Estimated by a model fitted to DFT

Within ML-predicted r2SCAN+rVV10, Rh(111) on PtSi(111) (MnP structure) (remark: this method has passed no lab check, and failed one on pairs that react) is found to have a W_sep of 3.84 J m-2.
Within ML-predicted r2SCAN+rVV10, hexagonal Be (0001)/orthorhombic YSi (111) is found to have a W_sep of 2.18 J m-2.
P63/mmc Tc(10-10) on Pm-3m VIr3(100) was studied in ML-predicted r2SCAN+rVV10, where its W_sep equals 6.14 J m-2.
Within ML-predicted r2SCAN+rVV10, Pnma Ru2Si(100) on Pm-3m FeCo(110) is found to have a W_sep of 4.32 J m-2.
cubic YMg (111)/orthorhombic Ag3Sn (100) was studied in ML-predicted r2SCAN+rVV10, where its W_sep equals 2.34 J m-2.
Within ML-predicted r2SCAN+rVV10, a Zn (0001)/AlN (10−10) stack (remark: this method failed its lab check) is found to have a W_sep of 1.5 J m-2.
orthorhombic AlGaN2 (110) [wurtzite (10-10)]/rhombohedral RbSmS2 (10-11) was studied in ML-predicted r2SCAN+rVV10, where its W_sep equals 0.81 J m-2.
Within ML-predicted r2SCAN+rVV10, cubic PdCu3 (110)/hexagonal LiPd (0001) is found to have a W_sep of 2.77 J m-2.
CuAu(101) on KCl(001) (rock salt structure) was studied in ML-predicted r2SCAN+rVV10 (remark: this method failed a lab check: a work of adhesion's change between two substrates), where its W_sep equals 0.39 J m-2.
Within ML-predicted r2SCAN+rVV10, cubic Fe (110)/tetragonal Ta2Ni (110) is found to have a W_sep of 5.11 J m-2.
hexagonal ScB2 (0001)/orthorhombic YSi (111) was studied in ML-predicted r2SCAN+rVV10, where its W_sep equals 3.6 J m-2.
Within ML-predicted r2SCAN+rVV10, hcp Os (10-10)/hexagonal Mg (0001) is found to have a W_sep of 3.55 J m-2.
TaN (11-20) [P-6m2]/cubic ThN (100) was studied in ML-predicted r2SCAN+rVV10, where its W_sep equals 2.46 J m-2.
orthorhombic CaTi2O4 (001)/bcc Na (110) was studied in ML-predicted r2SCAN+rVV10, where its W_sep equals 0.57 J m-2.
Within ML-predicted r2SCAN+rVV10, a CoAl (110)/YAlO3 (010) stack (remark: this method failed a lab check: a work of adhesion's change between two substrates) is found to have a W_sep of 1.96 J m-2.
Within ML-predicted r2SCAN+rVV10, cubic YPt3 (100)/tetragonal MoSi2 (001) is found to have a W_sep of 4.66 J m-2.